KBr(110) (rock salt type) with a V(110) overlayer was studied in ML-r²SCAN+rVV10 with HSE06 band edges, where its electron barrier height equals 1.06 eV.
Within ML-r2SCAN, AgCr2Fe2GdO11 [P-1] is found to have a static relative permittivity of 15.2.
orthorhombic InO3Y was studied in ML-r2SCAN, where its formation energy from the elements equals -2.82 eV atom⁻¹.
Ba20H24CuN18O8 [P-1] was studied in ML-r²SCAN+rVV10, where its formation energy from the elements equals -1.13 eV atom⁻¹.
Within ML-r²SCAN+rVV10, Mg3STe2 [Cc] is found to have a modulus of rigidity of 15.5 GPa.
Within ML-HSE06, the sodium beryllium fluoride Na2BeF4 [C2/c] is found to have a predicted bandgap of 9.38 eV.
Within ML-r²SCAN+rVV10, ReO3(110) (rhenium trioxide type) with a Hf(0001) overlayer (remark: this method failed a lab check) is found to have a work of separation W_sep of 5.01 J/m^2.
intermetallic Zn4Pd2Zr3 [P-3m1] was studied in ML-r2SCAN, where its bulk modulus equals 124 GPa.
Within ML-r²SCAN+U, the lithium nickel fluoride Li2Ni3F8 [R32] is found to have a modulus of rigidity of 31.7 GPa.
ScMnCoSi2 [I-4m2] was studied in ML-r2SCAN, where its plasma frequency equals 3.45 eV.
Within ML-r²SCAN+U+rVV10, Mn4(Sb3O6)(OH)5 [P-1] is found to have a formation energy from the elements of -1.50 eV atom⁻¹.
a-Ge13Sb3Se84 was studied in ML-r²SCAN+D3 (remark: a learned potential made the glass), where its predicted electronic gap not counting tail states equals 1.65 eV.
Within ML-HSE06, Mg7Sb2Si2 [Cmm2] is found to have a high-frequency dielectric constant ε_∞ of 12.9.
Within ML-r2SCAN, Ba2GeP4Si [Fddd] is found to have a formation energy from the elements of -0.78 eV atom⁻¹.
Within ML-r²SCAN+rVV10, the (11-26) surface of NiCr2GeO6 [R3] is found to have an ionization energy of 5.52 eV.
Within ML-r²SCAN+rVV10 with HSE06 band edges, YF3(001) (β-YF3 type) with a Pt(111) overlayer is found to have an electron barrier height of 5.49 eV.